{"compound": "Tl3Ni2F7", "space_group": "No. 139", "method": "ML-r2SCAN+U", "predicted band gap with spin-orbit coupling [eV]": 3.69}
{"compound": "BaAgSCl", "space_group": "No. 129", "system": "(102) facet, from the bulk band edges", "method": "ML-DFT-r2SCAN", "electron affinity [eV]": 2.65}